Output of a DFT surrogate for real and hypothetical materials:

formula	symmetry	case	method	result
KTe<sub>2</sub>Cl<sub>5</sub>	Pnma	-	ML-r2SCAN + SOC	valence-band spin splitting 0.00 meV
TaRh<sub>8</sub>	I4/mmm	-	ML-r2SCAN	elastic modulus c<sub>11</sub> 494 GPa
(001) MnSiSe<sub>3</sub> surface	Pbcn	-	ML-r2SCAN+U	mean tensile surface stress (τ<sub>11</sub> + τ<sub>22</sub>)/2 0.18 N/m
SrCaAlTaO6	F-43m	-	ML-r2SCAN shifted to the HSE06 gap	Abbe's number 40.9
NiPt<sub>2</sub>In<sub>4</sub>	R-3m	-	ML-r2SCAN	localized surface plasmon resonance quality factor −ε<sub>1</sub>/ε<sub>2</sub> at 633 nm 0.71
Cs16Tl7In14Po	P-1	-	ML-r2SCAN	r2SCAN band gap before spin-orbit correction 0.54 eV
IrPtRh<sub>2</sub>Au<sub>2</sub>	I4mm	-	ML-r2SCAN	elastic modulus c<sub>44</sub> 87.1 GPa
Cs<sub>2</sub>TaO<sub>3</sub>F	I4mm	-	ML-r2SCAN shifted to the HSE06 gap	ideal solar cell efficiency for a 0.5 μm thick absorber with direct absorption only 0.0 %
Ti<sub>4</sub>SiC<sub>2</sub>Bi	R-3m	-	ML-r2SCAN	bulk resistivity × electron mean free path 12.7 ×10⁻¹⁶ Ω m²
Sr<sub>2</sub>RhTaO<sub>6</sub>	Fm-3m	-	ML-r2SCAN+U, of the electrons alone, at long wavelengths	index of refraction (n) 2.34
Mg3P2O8	Cmce	neutral O vacancy, O-rich	ML-r2SCAN	net magnetic moment change Δμ 0.00 Bohr magnetons
Sr<sub>2</sub>SiAg<sub>4</sub>Se<sub>6</sub>	I-42m	-	ML-r2SCAN	c-axis hole mass m<sub>h</sub>,c 0.87 m_0